A fitted model's guesses for known or invented materials:

hafnium disulfide monolayer in contact with indium(001) by ML-r2SCAN+rVV10 with HSE06 band edges (remark: this method failed a lab check) → electron barrier 0.27 eV
zirconium diselenide monolayer in contact with tungsten(111) by ML-r2SCAN+rVV10 with HSE06 band edges (remark: this method failed a lab check) → electron barrier 0.34 eV
platinum ditelluride monolayer in contact with titanium diselenide by ML-r2SCAN+rVV10 with HSE06 band edges (remark: this method failed a lab check) → electron barrier 0.98 eV
hafnium disulfide monolayer in contact with thallium(10-10) by ML-r2SCAN+rVV10 with HSE06 band edges (remark: this method failed a lab check) → electron barrier 0.24 eV